Learned estimates of DFT results for known or invented materials (not first-principles results).

Calculations on melt-quenched amorphous Sb31Si27Te42 with ML-DFT-r2SCAN (remark: a learned potential made the glass) yield an ε(0) of 20.5. With ML-DFT-r2SCAN, we obtain for melt-quenched amorphous Al0.84B0.12Ca0.04O1.48 (remark: a learned potential made the glass) an ε(0) of 8.1. Calculations on melt-quenched amorphous Al0.56Zn0.44OxNy (N/(N+O) = 0.43) with ML-DFT-r2SCAN (remark: a learned potential made the glass) yield an ε(0) of 10.8. Calculations on amorphous Zr64C15Mg13Ta8 oxide with ML-DFT-r2SCAN (remark: a learned potential made the glass) yield an ε(0) of 19.6. Calculations on melt-quenched amorphous Ta0.71Al0.16Ga0.13O2.21 with ML-DFT-r2SCAN (remark: a learned potential made the glass) yield an ε(0) of 14.8. With ML-DFT-r2SCAN, we obtain for amorphous B63Hf37 oxide (remark: a learned potential made the glass) an ε(0) of 8.6. Calculations on melt-quenched amorphous Zr0.54Ba0.24Nb0.22O1.87 with ML-DFT-r2SCAN (remark: a learned potential made the glass) yield an ε(0) of 19.4. With ML-DFT-r2SCAN, we obtain for melt-quenched amorphous Y0.62Zr0.2Hf0.15Si0.03O1.69 (remark: a learned potential made the glass) an ε(0) of 19.6.